Similarly, the ML-estimated band gap of MgTe0.94S0.06 is 3.82 electron-volts.

Similarly, the ML-estimated band gap of TaHSe2O7 is 4.22 electron-volts.